Estimates from a network trained on simulations for real and hypothetical materials (not simulated directly).

ML-r2SCAN+rVV10 and r2SCAN run on orthorhombic lanthanum scandium selenide LaScSe3 [Pnma] finished: binding energy of the electron polaron = 38 meV